Estimates for ideal, clean interfaces

Task: estimate the estimated r2SCAN+rVV10 result for ScTaO4(110) with a monoclinic HfZrO4(102) [ferroelectric hafnia (210)] overlayer.
Answer: interfacial work of separation 1.3 J/m2

Q: What does estimated r2SCAN+rVV10 give for La4Ti3O12(0001) with a BaMoO3(100) overlayer (remark: this method failed a lab check: work of separation)?
A: The interfacial work of separation is 1.61 J/m2.

Q: What does estimated r2SCAN+rVV10 give for P63/mmc Ho(10-11) on Pm-3n Mo3Ga(111)?
A: The interfacial work of separation is 3.79 J/m2.

Task: estimate the estimated r2SCAN+rVV10 result for NbB(001) with a PdGe(111) overlayer.
Answer: interfacial work of separation 3.2 J/m2

Task: estimate the estimated r2SCAN+rVV10 result for SrF2(111) with a TaSe3(001) overlayer (remark: this method failed a lab check: work of separation).
Answer: interfacial work of separation 0.24 J/m2

Q: What does estimated r2SCAN+rVV10 give for monoclinic MoO2(100) with a Cr(110) overlayer?
A: The interfacial work of separation is 3.15 J/m2.

Q: What does estimated r2SCAN+rVV10 give for BeO2H2(001) with a Ni3S2(10-11) overlayer (remark: this method failed a lab check: work of separation)?
A: The interfacial work of separation is 0.38 J/m2.

Q: What does estimated r2SCAN+rVV10 give for BeS(110) with a MgSiN2(010) overlayer?
A: The interfacial work of separation is 0.93 J/m2.

Task: estimate the estimated r2SCAN+rVV10 result for NbSe2(0001) with a Ta3Al2C(100) overlayer.
Answer: interfacial work of separation 1.88 J/m2

Task: estimate the estimated r2SCAN+rVV10 result for SnS2(0001) with a SmSI(0001) overlayer.
Answer: interfacial work of separation 0.16 J/m2

Task: estimate the estimated r2SCAN+rVV10 result for P63/mmc Ru(0001) on P3221 SiO2(01-11) (remark: this method failed a lab check: work of separation).
Answer: interfacial work of separation 1.94 J/m2

Q: What does estimated r2SCAN+rVV10 give for Sb2Se3(100) with a NbIr3(100) overlayer (remark: this method failed a lab check: work of separation)?
A: The interfacial work of separation is 2.86 J/m2.